Predictions of a model fitted to DFT (not calculations)

ML-r²SCAN+rVV10 predicts that a Cu2HgSiTe4(001)/MnO2(110) stack (remark: this method failed a lab check) has an ideal work of separation of 1.00 J m-2.

ML-r²SCAN+rVV10 predicts that a cubic C(100)/NaHF2(01-12) stack (remark: this method failed a lab check) has an ideal work of separation of 0.29 J m-2.

ML-r²SCAN+rVV10 gives Pm-3m RbCaF3(110) on F-43m AlP(110) (remark: this method failed a lab check) an ideal work of separation of 1.35 J m-2.

ML-r²SCAN+rVV10 gives Pbca HfO2(010) on P-3m1 La2O2Se(0001) (remark: this method failed a lab check) an ideal work of separation of 2.14 J m-2.

ML-r²SCAN+rVV10 predicts that a tetragonal YSi2(001)/anti-cotunnite Mg2Sn(001) stack, fit 2 (remark: this method failed a lab check) has an ideal work of separation of 1.28 J m-2.

ML-r²SCAN+rVV10 predicts that a cubic GeTe(111)/As2SSe2(0001) [R3m] stack (remark: this method failed a lab check) has an ideal work of separation of 0.36 J m-2.

ML-r²SCAN+rVV10 predicts that a FePt(001)/InP(110) stack (remark: this method failed a lab check) has an ideal work of separation of 2.58 J m-2.

ML-r²SCAN+rVV10 gives a NbP(001)/cubic LaAlO3(110) stack (remark: this method failed a lab check) an ideal work of separation of 2.24 J m-2.

ML-r²SCAN+rVV10 gives I4/mmm Sr2ZnN2(001) on Fd-3m Si(111) (remark: this method failed a lab check) an ideal work of separation of 1.33 J m-2.

ML-r²SCAN+rVV10 predicts that a hexagonal MoTe2(0001)/Ta2GaC(0001) stack (remark: this method failed a lab check) has an ideal work of separation of 1.76 J m-2.

ML-r²SCAN+rVV10 predicts that P21/m Ta2Se3(10-1) on P6/mmm FeSn(0001) (remark: this method failed a lab check) has an ideal work of separation of 1.07 J m-2.

ML-r²SCAN+rVV10 predicts that a RbLaO2(0001)/Cu(100) stack, fit 3 (remark: this method failed a lab check) has an ideal work of separation of 0.38 J m-2.

ML-r²SCAN+rVV10 predicts that a W2C(010)/ZnPtF6(01-12) stack (remark: this method failed a lab check) has an ideal work of separation of 3.32 J m-2.

ML-r²SCAN+rVV10 predicts that a LaBO3(011)/Sr2ZnN2(110) stack (remark: this method failed a lab check) has an ideal work of separation of 1.10 J m-2.

ML-r²SCAN+rVV10 predicts that an Al(100)/Mo(110) stack (remark: this method failed a lab check) has an ideal work of separation of 4.17 J m-2.

ML-r²SCAN+rVV10 predicts that a PdGa(110)/Bi2OS2(001) stack (remark: this method failed a lab check) has an ideal work of separation of 0.94 J m-2.

ML-r²SCAN+rVV10 predicts that a cubic GeTe(110)/Cu(110) stack, fit 2 (remark: this method failed a lab check) has an ideal work of separation of 1.88 J m-2.

ML-r²SCAN+rVV10 predicts that a hexagonal CdS(11-20)/Mo5Ge3(100) stack (remark: this method failed a lab check) has an ideal work of separation of 1.56 J m-2.

ML-r²SCAN+rVV10 predicts that a BaPd(010)/NiAl(111) stack (remark: this method failed a lab check) has an ideal work of separation of 1.83 J m-2.

ML-r²SCAN+rVV10 gives an Ag3Sn(001)/SrZnO2(101) stack, fit 2 (remark: this method failed a lab check) an ideal work of separation of 0.90 J m-2.

ML-r²SCAN+rVV10 gives a NaF(100)/RuP2(101) stack (remark: this method failed a lab check) an ideal work of separation of 0.34 J m-2.

ML-r²SCAN+rVV10 gives Fm-3m KCl(100) on P63/mmc V2AlC(0001) (remark: this method failed a lab check) an ideal work of separation of 0.79 J m-2.

ML-r²SCAN+rVV10 predicts that a Ti2GaC(10-10)/ZnRh2O4(111) stack (remark: this method failed a lab check) has an ideal work of separation of 3.21 J m-2.

ML-r²SCAN+rVV10 gives a Mo(100)/TiB2(10-11) stack, fit 3 (remark: this method failed a lab check) an ideal work of separation of 4.85 J m-2.